Estimated by a model fitted to DFT

With ML-r²SCAN+rVV10, we obtain for orthorhombic Sr2In2O5(100) grown on cubic Mg3NF3(100) a work of separation W_sep of 1.38 J/m2.
Calculations on Co(0001) on GeO2(100) (rutile structure) with ML-r²SCAN+rVV10 (remark: this method failed a lab check: a work of adhesion's change between two substrates) yield a work of separation W_sep of 1.35 J/m2.
Calculations on a V(110)/C40-structured NbSi2(11−21) stack with ML-r²SCAN+rVV10 (remark: this method has passed no lab check, and failed one on pairs that react) yield a work of separation W_sep of 4.69 J/m2.
Calculations on Ca(111) on HfO2(100) (polar orthorhombic hafnia structure) with ML-r²SCAN+rVV10 (remark: this method failed a lab check: a work of adhesion's change between two substrates) yield a work of separation W_sep of 1.67 J/m2.
With ML-r²SCAN+rVV10, we obtain for monoclinic MoO2(100) grown on cubic ScPt(111) a work of separation W_sep of 2.2 J/m2.
With ML-r²SCAN+rVV10, we obtain for an Ir(001)/rock salt-structured MgO(110) stack (remark: this method failed a lab check: a work of adhesion's change between two substrates) a work of separation W_sep of 2.12 J/m2.
Calculations on P4/mmm FePt(101) on Cmcm ZrTe5(010) with ML-r²SCAN+rVV10 yield a work of separation W_sep of 0.95 J/m2.
With ML-r²SCAN+rVV10, we obtain for hcp Er(10-10) grown on cubic LaZn(111) a work of separation W_sep of 2.16 J/m2.
With ML-r²SCAN+rVV10, we obtain for Pnnm PtGe2(110) on P63/mmc Sc2O2S(0001) (remark: this method failed a lab check: work of separation) a work of separation W_sep of 0.39 J/m2.
With ML-r²SCAN+rVV10, we obtain for C40 TaGe2(10-10) grown on rhombohedral GeTe(11-20) (remark: this method failed a lab check: work of separation) a work of separation W_sep of 1.66 J/m2.
Calculations on tetragonal Ni2B(110) grown on hexagonal TiSe(10-10) with ML-r²SCAN+rVV10 yield a work of separation W_sep of 2.64 J/m2.
With ML-r²SCAN+rVV10, we obtain for orthorhombic YGe(010) grown on orthorhombic SrN6(011) (remark: this method failed a lab check: work of separation) a work of separation W_sep of 0.91 J/m2.
With ML-r²SCAN+rVV10, we obtain for Pnma SrZrO3(001) on Fd-3m CoCr2O4(110) a work of separation W_sep of 2.94 J/m2.
With ML-r²SCAN+rVV10, we obtain for rhombohedral InF3(01-12) grown on monoclinic Ga2O3(100) a work of separation W_sep of 0.61 J/m2.
Calculations on Fe(110) on VSi2(0001) (C40 structure) with ML-r²SCAN+rVV10 (remark: this method has passed no lab check, and failed one on pairs that react) yield a work of separation W_sep of 4.75 J/m2.
Calculations on a Cu(111)/thortveitite-structured Sc2Si2O7(110) stack with ML-r²SCAN+rVV10 (remark: this method failed a lab check: a work of adhesion's change between two substrates) yield a work of separation W_sep of 0.75 J/m2.
With ML-r²SCAN+rVV10, we obtain for tetragonal FeNi(100) grown on orthorhombic PtGe2(101) a work of separation W_sep of 2.76 J/m2.
Calculations on Fd-3m MgCu2(100) on Fm-3m CaS(100) with ML-r²SCAN+rVV10 (remark: this method failed a lab check: work of separation) yield a work of separation W_sep of 0.85 J/m2.
With ML-r²SCAN+rVV10, we obtain for cubic YSe(100) grown on tetragonal K2UO4(001) (remark: this method failed a lab check: work of separation) a work of separation W_sep of 0.24 J/m2.
With ML-r²SCAN+rVV10, we obtain for cubic Pd13Te3(100) grown on tetragonal TiH2(112) a work of separation W_sep of 2.92 J/m2.
With ML-r²SCAN+rVV10, we obtain for cubic Ca(110) grown on tetragonal MoSi2(110) a work of separation W_sep of 1.85 J/m2.
Calculations on B2 YAg(110) grown on cubic YMg(110) with ML-r²SCAN+rVV10 yield a work of separation W_sep of 1.9 J/m2.
Calculations on cubic InP(110) grown on tetragonal CaHI(001) with ML-r²SCAN+rVV10 yield a work of separation W_sep of 0.23 J/m2.
With ML-r²SCAN+rVV10, we obtain for hexagonal Re(10-11) grown on fcc Ag(110) a work of separation W_sep of 3.04 J/m2.
Calculations on Pm-3n Nb3Te(110) on I4/m Nb5Te4(100) with ML-r²SCAN+rVV10 yield a work of separation W_sep of 2.45 J/m2.
With ML-r²SCAN+rVV10, we obtain for orthorhombic Ir3Si4(100) grown on tetragonal Ir3Si(001) a work of separation W_sep of 4.65 J/m2.
Calculations on cubic Si(100) grown on cubic Mg3NF3(100) with ML-r²SCAN+rVV10 yield a work of separation W_sep of 1.07 J/m2.
With ML-r²SCAN+rVV10, we obtain for tetragonal CuGaSe2(110) grown on tetragonal MgSiAs2(110) a work of separation W_sep of 0.72 J/m2.
Calculations on rock-salt GdSb(100) grown on kagome CoSn(0001) with ML-r²SCAN+rVV10 yield a work of separation W_sep of 2.23 J/m2.
Calculations on C15 YPt2(110) grown on orthorhombic PtO2(010) with ML-r²SCAN+rVV10 (remark: this method failed a lab check: work of separation) yield a work of separation W_sep of 4.81 J/m2.
With ML-r²SCAN+rVV10, we obtain for Fm-3m Co2FeSi(110) on P63/mcm Hf5Si3(10-10) a work of separation W_sep of 4.33 J/m2.
Calculations on cubic PrB6(111) grown on cubic LaB6(111) with ML-r²SCAN+rVV10 yield a work of separation W_sep of 2.91 J/m2.